Estimates from a network trained on simulations for possibly hypothetical materials

| Formula | Symmetry | System | Theory | Remark | Result |
|---|---|---|---|---|---|
| amorphous Zr0.6Hf0.4O2 on monolayer MoTe2 | - | - | ML-r2SCAN with hybrid band edges | a learned potential made the glass; this method failed a lab check | conduction-band offset ΔEc (Zr0.6Hf0.4O2 relative to MoTe2) 1.45 eV |
| Bi6WO12 | P-1, triclinic | temperature: 300 | ML-r2SCAN | - | average LTC at 300 K excluding isotope scattering, from r2SCAN Boltzmann transport calculations 1.31 W/(m·K) |
| Au3Ta on top of amorphous SiO2 | - | - | ML-r2SCAN | a learned potential made the glass; this method failed a lab check | effective workfunction Φ_eff 4.48 eV |
| RbZr2As3 | P-3m1, trigonal | - | ML-r2SCAN | - | predicted band gap Eg 0.00 eV |
| Zn0.4375Cd0.5625S/In0.1875Al0.8125P on GaAs(001) | - | - | ML-HSE06 + SOC | this method failed a lab check | VBM of Zn0.4375Cd0.5625S relative to In0.1875Al0.8125P -0.73 eV |
| a-B0.38Si0.32Pb0.15Mg0.15Ox | - | - | ML-r2SCAN | a learned potential made the glass | static dielectric constant 6.84 |
| Cd3BeS4 | I-42m, tetragonal | Cd interstitial (Cd_{i}), at the chemical potential limit most favorable to the defect | ML-r2SCAN+rVV10 with HSE06 band edges | further charges may be stable | E_form (EF at midgap) 1.70 eV |
| Fm-3m Cu(111) on Fm-3m CaS(100) | - | - | ML-r2SCAN+rVV10 | this method failed a lab check | work of separation 0.93 J/m^2 |
| Sr2La2Cr3WO12(111) surface | C2/m, monoclinic | - | ML-r2SCAN | - | surface energy σ 1.46 J/m^2 |
| a-SiSnOx (Si:Sn = 94:6) | - | - | ML-r2SCAN+rVV10 | a learned potential made the glass | dens. 2.45 g/cc |
| W2Ni(001) surface | I4/mcm, tetragonal | - | an ML model of the study of adsorption in HSE06 (starting from r2SCAN's structures) | - | DFT-HSE06 adsorption energy of atomic oxygen -1.88 eV |
| film of hexagonal Pd2Ge (10-11) on orthorhombic InS (010), lattice match 2 | - | - | ML-r2SCAN+rVV10 | this method failed a lab check | work of separation 1.60 J/m^2 |
| SmAg2Ge2(110) surface | I4/mmm, tetragonal | - | ML-r2SCAN | - | adsorption energy E_ads of F at the r2SCAN level -1.83 eV |
| Hf4SnC3(10-12) surface | P63/mmc, hexagonal | - | ML-r2SCAN+rVV10 | - | vacuum work function 3.60 eV |
| P63mc ZnS(10-10) [4H polytype] on I41/amd ZrSiO4(110) | - | - | ML-r2SCAN+rVV10 with HSE06 band edges | - | VBM of ZnS relative to ZrSiO4 3.05 eV |
| Ag2Fe(CO3)2 | R-3, rhombohedral | - | ML-r2SCAN+U+rVV10 | - | modulus of elasticity in shear 21.7 GPa |